Surrogate-model predictions

zircon, ZrSiO4, substitutional Ga on the Zr sublattice next to a Fe interstitial
functional: ML-predicted HSE06
binding energy of the +1 complex: 1.75 eV

beta-Ga2O3 (C2/m), N_O-N_i complex
functional: ML-HSE06
remark: shallow levels aren't counted
transition level below conduction band (0/-2): 0.6 eV

monoclinic HfO2 (P21/c), first-neighbour pair formed by a vacancy on the Hf sublattice and the Al_Hf substitutional defect
functional: surrogate HSE06
remark: shallow levels aren't counted
-3/-5 level below the conduction band minimum: 3.23 eV

GeO2, substitutional In on the Ge sublattice diffusing with a Ge vacancy with charge -5, rutile
functional: ML-predicted r2SCAN
hopping barrier for long-range diffusion: 2.51 eV

orthorhombic Si2N2O, Mn in interstitial configuration carrying total charge +1
functional: ML-r2SCAN
diffusion barrier: 0.34 eV

4H-SiC, As on C's site next to a vacancy of Si
functional: ML-HSE06
E_B (neutral): 4.85 eV

bixbyite In2O3 (Ia-3), first-neighbour pair formed by the Hf_In substitutional defect and substitutional Nb on the In site
functional: surrogate HSE06
binding energy (positive if they attract) (Fermi level at mid-gap): -0.57 eV

fluorite-type CoSi2, Re_Si-V_Si pair
functional: ML-predicted r2SCAN
long-range migration barrier: 2.41 eV